Estimates, from a fitted model

Columns: ML-estimated enthalpy of formation [eV atom⁻¹]; ML-estimated maximum zone-centre phonon frequency [cm⁻¹]; ML-estimated Debye temperature θ_D [kelvins]
TcTeIO6: -1.1 950 227
TiFe8: -0.08 340 430
Ba3AsS4F: -2.1 430 227
AuGe: -0.01 200 182
SnTiMgO5: -2.7 790 573
Al0.55Cu1.45Nb (P6_3/mmc): -0.23 410 377
ZrCd3Si2SO8: -2.4 990 390
KLuFeI3Br4: -1.4 230 118